Estimates for ideal, clean interfaces

compound; method; remark; work of separation [J/m2]
SnF3 (100) (Fm-3m)/Ca4As2O (001) (I4/mmm); surrogate r2SCAN+rVV10; -; 1.62
Lu (10-10) (P6_3/mmc)/BaTiO3 (100) (P4mm); surrogate r2SCAN+rVV10; this method failed a lab check: work of separation; 2.78
Nb5N6 (10-10) (P6_3/mcm)/Ag (100) (Fm-3m); surrogate r2SCAN+rVV10; -; 2.24
P213 PdGa(100) on Pnma P2O5(100); surrogate r2SCAN+rVV10; this method failed a lab check: work of separation; 0.27